{"formula": "Na6SrSn2P4O18", "sg": "P6_3/mmc", "xc": "ML-r²SCAN with spin–orbit coupling", "hole-band spin splitting [meV]": 0.00}
{"formula": "Mn3In6Te4Se2O18", "sg": "R-3m", "xc": "ML-r²SCAN+U", "max. phononic bandgap width [cm⁻¹]": 54}
{"formula": "Na2NiSi2Se6", "sg": "I4/mcm", "case": "evaluated at temperature T = 300 K", "xc": "ML-r²SCAN+rVV10", "heat-capacity-weighted anharmonic linewidth (% of frequency)": 5.33}
{"formula": "Ir2WCu", "sg": "P4/mmm", "xc": "ML-DFT-r2SCAN", "elastic stiffness constant C13 [GPa]": 217}